Learned estimates of DFT results (not first-principles results):

With ML-RPBE, we obtain for a (1 1 -5)-oriented surface of BaMg2CoNi3Sn4 [P2/m] a CO adsorption energy (RPBE) of -1.7 eV. Calculations on the FeSi-structured CoSi(001)–Ru(0001) interface with ML-r²SCAN+rVV10 (remark: this method failed a lab check) yield an interfacial cleavage energy of 4.4 J/m². Calculations on the Pd(111) [Fm-3m]/In2Si2O7(010) [C2/m] interface with ML-r²SCAN+rVV10 with HSE06 band edges (remark: this method failed a lab check) yield an electron injection barrier of 1.9 eV. With ML-r2SCAN, we obtain for the (100) surface of Ga5ZnMn [P4/mmm] a workfunction of 4.3 eV. Calculations on CaSiWOx glass (Ca:Si:W = 52:34:14) with ML-r²SCAN with HSE06's shift (remark: a learned potential made the glass; this method failed a lab check) yield a predicted band gap energy by the Tauc method of 4.9 eV. Calculations on Au(111) on B-ended ScB2(0001) (aluminium diboride structure) with ML-r²SCAN+rVV10 (remark: this method failed a lab check) yield an interfacial cleavage energy of 2.9 J/m². With ML-PBEsol, we obtain for Ta3AlC (tantalum aluminum carbide) [Pm-3m] a bulk modulus B of 224 GPa. Calculations on intermetallic CaZn7Al5 [Imm2] with ML-r2SCAN yield a bulk modulus B of 80 GPa. Calculations on Si-La-O-N glass (cation ratio Si:La = 53:47, N/(N+O) = 0.46) with ML-r²SCAN+rVV10 (remark: a learned potential made the glass) yield an elastic modulus (E) of 100 GPa. Calculations on the Ag_Zn–Zn_Ag double antisite in intermetallic Ag6Zn [R-3m] (charge: 0) with ML-r2SCAN yield a total energy change on exchanging the positions of two nearby atoms of 0.0 eV. Calculations on Co–Nb–Al–B glass (62 at.% Co, 8 at.% Nb, 3 at.% Al and 27 at.% B) with ML-r2SCAN (remark: a learned potential made the glass) yield a ΔE_form of -0.1 eV atom⁻¹. With ML-r2SCAN, we obtain for the Mn_Ta–Ta_Mn double antisite in intermetallic Ta2Mn3Ni [R-3m] (charge: 0) a total energy change on exchanging the positions of two nearby atoms of 0.9 eV. With ML-r²SCAN+rVV10, we obtain for Ir(111) on LiTaO3(11−20) (lithium niobate structure) (remark: this method failed a lab check) an interfacial cleavage energy of 1.6 J/m². Calculations on V(Ca) migration in CsCaSc3Ti2O10 [P-4m2] (ion charge: 2, path: the easiest) with ML-HSE06 on a learned potential's paths yield an E_mig of 2.5 eV. Calculations on AmZn2CrP2O10 [P-1] with ML-r²SCAN+U and HSE06 yield a static εr of 10. Calculations on the Ti(10-11)/1L-PdS2 contact with ML-r²SCAN+rVV10 with HSE06 band edges (remark: this method failed a lab check) yield an electron injection barrier of 1.3 eV.